Surrogate-model predictions for known or invented materials (not calculations)

| compound | method | remark | V_t shift [V] |
|---|---|---|---|
| amorphous SiO2–HfO2 dielectric stack incorporating a layer of Gd–Rb–O with cation fractions of 75% Gd and 25% Rb | ML-r2SCAN meta-GGA | a learned potential made the glass; this method failed a lab check; the HfO2 is largely crystalline | -0.86 |
| amorphous SiO2/HfO2 with an oxide layer of 50% Dy and 50% Tl, at 3.6×10¹⁴ cations/cm² | ML-r2SCAN meta-GGA | a learned potential made the glass; this method failed a lab check; the HfO2 is largely crystalline | -0.80 |
| amorphous SiO2–HfO2 dielectric stack incorporating a layer of La–Th–O with cation fractions of 50% La and 50% Th | ML-r2SCAN meta-GGA | a learned potential made the glass; this method failed a lab check; the HfO2 is largely crystalline | -0.51 |
| amorphous SiO2–HfO2 dielectric stack incorporating a layer of Dy–Ge–O with cation fractions of 50% Dy and 50% Ge | ML-r2SCAN meta-GGA | a learned potential made the glass; this method failed a lab check; the HfO2 is largely crystalline | -0.20 |
| amorphous SiO2–HfO2 dielectric stack incorporating a layer of Ce–Pr–O with cation fractions of 50% Ce and 50% Pr | ML-r2SCAN meta-GGA | a learned potential made the glass; this method failed a lab check; the HfO2 is largely crystalline | -0.53 |
| amorphous SiO2/HfO2 with an oxide layer of 50% Gd and 50% Na | ML-r2SCAN meta-GGA | a learned potential made the glass; this method failed a lab check; the HfO2 is largely crystalline | -1.10 |
| amorphous SiO2/HfO2 with a mixed-oxide dipole layer (50% Pa, 50% Ti, 3.6×10¹⁴ cations/cm²) | ML-r2SCAN meta-GGA | a learned potential made the glass; this method failed a lab check; the HfO2 is largely crystalline | -0.15 |
| amorphous SiO2/HfO2 with an oxide layer of 75% Zr and 25% Dy | ML-r2SCAN meta-GGA | a learned potential made the glass; this method failed a lab check; the HfO2 is largely crystalline | -0.16 |
| amorphous SiO2–HfO2 dielectric stack incorporating a layer of Pr–Zr–O with cation fractions of 50% Pr and 50% Zr | ML-r2SCAN meta-GGA | a learned potential made the glass; this method failed a lab check; the HfO2 is largely crystalline | -0.37 |
| amorphous SiO2–HfO2 dielectric stack incorporating a layer of Sn–Nb–O with cation fractions of 75% Sn and 25% Nb | ML-r2SCAN meta-GGA | a learned potential made the glass; this method failed a lab check; the HfO2 is largely crystalline | -0.09 |
| amorphous SiO2–HfO2 dielectric stack incorporating a layer of Ta–V–O with cation fractions of 50% Ta and 50% V | ML-r2SCAN meta-GGA | a learned potential made the glass; this method failed a lab check; the HfO2 is largely crystalline | -0.29 |
| amorphous SiO2–HfO2 dielectric stack incorporating a layer of Dy–Tc–O with cation fractions of 75% Dy and 25% Tc | ML-r2SCAN meta-GGA | a learned potential made the glass; this method failed a lab check; the HfO2 is largely crystalline | -0.33 |
| amorphous SiO2–HfO2 dielectric stack incorporating a layer of Yb–Zr–O with cation fractions of 50% Yb and 50% Zr | ML-r2SCAN meta-GGA | a learned potential made the glass; this method failed a lab check; the HfO2 is largely crystalline | -0.15 |
| amorphous SiO2–HfO2 dielectric stack incorporating a layer of Nb–Li–O with cation fractions of 75% Nb and 25% Li | ML-r2SCAN meta-GGA | a learned potential made the glass; this method failed a lab check; the HfO2 is largely crystalline | -0.43 |
| amorphous SiO2–HfO2 dielectric stack incorporating a layer of Li–V–O with cation fractions of 50% Li and 50% V | ML-r2SCAN meta-GGA | a learned potential made the glass; this method failed a lab check; the HfO2 is largely crystalline | -0.72 |
| amorphous SiO2/HfO2 with an oxide layer of 75% Zr and 25% Ga | ML-r2SCAN meta-GGA | a learned potential made the glass; this method failed a lab check; the HfO2 is largely crystalline | -0.05 |